Neural-network predictions for real and hypothetical materials (not first-principles results).

Compound	Space group	Theory	Shear modulus [GPa]
trigonal Sr₂Bi₂Se₅	P-3m1	ML-r2SCAN+rVV10	21.9
orthorhombic Na₅Co₃Ni₂Sb₅	Pmma	ML-r2SCAN	22.1
La3WO	Cmmm	ML-r2SCAN+rVV10	31.1
triclinic CsBiAu₂Sb₂	P-1	ML-r2SCAN	10.0
triclinic NaTl(MoO₄)₂	P-1	ML-r2SCAN+rVV10	26.0
FrTiI3	C2/m	ML-r2SCAN+U+rVV10	6.2
orthorhombic Al₁₃Ag₄Ir₃Au₄	Cmmm	ML-r2SCAN	55
monoclinic Ge₂Ru₂Se₃O₃	C2/m	ML-PBEsol	35.6